Formula  Space group  Theory  Result
Fe₃CoB₄(101) surface  Pmm2  ML-RPBE  adsorption energy of atomic carbon at the GGA-RPBE level 2.1 eV
Sc₆Al₉Ni₅Ag₂(102) surface  P4/mmm  ML-RPBE  adsorption energy of atomic oxygen at the GGA-RPBE level -2.6 eV
Zn₂SnTe(021) surface  Pmn2₁  ML-RPBE  ΔE_CO* (RPBE) -0.2 eV
Zr₂WSe(103) surface  P4/mmm  ML-RPBE  adsorption energy of atomic chlorine at the GGA-RPBE level -2.3 eV